This document contains no calculations or measurements, only machine-learned estimates of what each named method would give. Some random noise has been added.

For the Tl(0001)/Ti2N(110) (anti-rutile structure) interface after the addition of Si at 1.40 monolayer coverage (remark: this method has passed no lab check, and failed one on pairs that react), estimated r2SCAN+rVV10 gives the film-substrate work of separation (including relaxation, with the impurity remaining on the surface where it is more stable) as about 1.3 J/m².
With the estimated HSE06 functional, the neutral-pair binding energy for the nearest-neighbour pair of Cl occupying one O site and an extra Hf atom between lattice sites in θ-Al2O3 works out to about -1.51 eV.
Turning to one vanadium atom in an interstitial position with S at a site normally held by O as its nearest neighbour in Ga2O3 (C2/m), the estimated HSE06 binding energy (energy released when two neutral defects form a neutral pair) amounts to -0.28 eV.
With exchange and correlation described by estimated r2SCAN, the relaxed separation work for the Ni(001)/TiO2-ended cubic perovskite-type SrTiO3(001) interface with 2.6e14 H atoms per square centimetre (remark: not checked against measurements) is 1.32 J/m2.
For the Pt_i defect at the junction of Rh2Ge (Co2Si type) and Si(001) (remark: an idealized interface), the segregation energy (energy change on moving the dopant from inside the semiconductor to its most stable interface site) expected from estimated r2SCAN is -2.17 eV.
